Estimated by a model fitted to DFT

At the surrogate r2SCAN+rVV10 level, cubic Nb3Pt(111)/orthorhombic AgCu2PS4(010) (remark: this method failed a lab check: work of separation) shows a work of separation W_sep of 3.38 J m-2. According to surrogate r2SCAN+rVV10, hexagonal ZrNi3(10-10)/cubic Fe3O4(111) has a work of separation W_sep of 3.22 J m-2. According to surrogate r2SCAN+rVV10, cubic Ba3SnO(100)/cubic LaN(100) (remark: this method failed a lab check: work of separation) has a work of separation W_sep of 1.2 J m-2. At the surrogate r2SCAN+rVV10 level, orthorhombic SrHfO3(010)/rock-salt KH(100) shows a work of separation W_sep of 1.62 J m-2. At the surrogate r2SCAN+rVV10 level, hexagonal AlB2(0001)/rhombohedral TlErS2(0001) (remark: this method failed a lab check: work of separation) shows a work of separation W_sep of 0.36 J m-2. According to surrogate r2SCAN+rVV10, P-3m1 Ta2C(01-11) on P-6m2 MoP(0001) has a work of separation W_sep of 5.44 J m-2. At the surrogate r2SCAN+rVV10 level, cubic ZnSe(110)/cubic KTaO3(110) shows a work of separation W_sep of 0.9 J m-2. According to surrogate r2SCAN+rVV10, F-43m NiMnSb(110) on I4/mmm Na2HgO2(110) (remark: this method failed a lab check: work of separation) has a work of separation W_sep of 1.73 J m-2.